Machine-learning estimates, not calculations

crystal, theory, remark, work of interfacial separation [J/m2]
I-42d CuPN2(100) on F-43m InAs(111)A, ML-r2SCAN+rVV10, -, 1.77
film of Cr2AlC(0001) on MnPd(001), ML-r2SCAN+rVV10, -, 4.75
film of TaN(10-11) [P-6m2] on TaON(111), ML-r2SCAN+rVV10, this method failed a lab check: work of separation, 3.45
film of Pd3S(111) on RuAl(110), ML-r2SCAN+rVV10, -, 3.53
film of TaAs2(20-1) on BaAu2O4(110), ML-r2SCAN+rVV10, this method failed a lab check: work of separation, 1.61
Immm V3B4(112) on P6/mmm YSi2(11-20), ML-r2SCAN+rVV10, -, 2.61
film of CuBr(110) on Ca2V2O7(001), ML-r2SCAN+rVV10, -, 0.34
film of FePt(001) on KTaO3(100), ML-r2SCAN+rVV10, this method failed a lab check: work of separation, 0.22